Surrogate-model predictions for real and hypothetical materials (not simulated directly):

When S(FeO3)2 (space group C2/m) is calculated with ML-r2SCAN+rVV10, the CB1–CB2 separation is 0.07 eV.